Pt16Y7LaSr8 (Immm) / ML-r²SCAN / estimated E_g (with SOC) 0.00 eV